These calculated values have been blurred a little, so none is exact

3C-SiC (F-43m), $\mathrm{Sn_{i}}$ migration, q=+4 by approximate HSE06 => energy barrier for three-dimensional migration 5.01 eV
monoclinic HfO$_2$, $\mathrm{S_{O}}$-$\mathrm{La_{Hf}}$ pair by approximate HSE06 (remark: La_Hf–S_O(+5) may not be converged; the host may rearrange around La_Hf–S_O(+3); the host may rearrange around La_Hf–S_O(+5); a level of La_Hf–S_O may be missing) => (5+/3+) thermodynamic transition level above the valence band edge 1.52 eV